Surrogate-model predictions

Within estimated HSE06, Bi on C's site next to vanadium (V, which isn't a vacancy) on Si's site in 4H-SiC (P63mc) (remark: shallow levels aren't counted) is found to have a (+/0) donor level above the valence band of 1.55 eV.